# Approximate values from a learned model for real and hypothetical materials

Calculations on BeZn₂Cd₄Hg₂Sb₈As₂ (P1̄, triclinic) with ML-r2SCAN (remark: without LO-TO splitting) yield a highest Γ-point phonon frequency of 418 cm-1.
With ML-r2SCAN, we obtain for titanium aluminide deposited on 3C-SiC(100) an energy per unit interface area of 1.72 J/m².
With ML-r2SCAN with HSE06 band edges, we obtain for a V_S center in PbBi₄S₇ (C2/m, monoclinic) (remark: further charges may be stable) an E(-1/0) - E_VBM of 1.29 eV.
With ML-r2SCAN+rVV10, we obtain for Fe₂Sb₁₂As₆Se₃S₉ (Pnma, orthorhombic) a formation energy from the elements of -0.19 eV/atom.
Calculations on amorphous (La₂O₃)₀.₇₅(Sc₂O₃)₀.₁₅(Nb₂O₅)₀.₁ with ML-r2SCAN (remark: a learned potential made the glass) yield a static relative permittivity of 25.7.
With ML-r2SCAN with HSE06 band edges, we obtain for interstitial Li in KH (Fm-3m) (remark: further charges may be stable) an E(0/+1) - E_VBM of 4.33 eV.
Calculations on monolayer titanium trisulfide/titanium ditelluride with ML-r2SCAN+rVV10 with HSE06 band edges (remark: this method failed a lab check) yield an electron injection barrier of 0.41 eV.
With ML-r2SCAN, we obtain for ScMn4Si2 (Cmmm) a formation energy from the elements of -0.38 eV/atom.
With ML-r2SCAN, we obtain for RuPd₄ (I4/m, tetragonal) a predicted E_gap of 0.00 eV.
With ML-r2SCAN, we obtain for the SiO₂ (001) surface (P4₂/nmc, tetragonal) a surface energy σ of 0.90 J/m².
Calculations on Rb2Ca3Ga6S18 (Cm) with ML-r2SCAN and r2SCAN+rVV10 yield a static relative permittivity of 10.0.
With ML-r2SCAN, we obtain for Mn₃₅V₃₂Cu₅W₈ (C2/c, monoclinic) a bulk modulus of 123 GPa.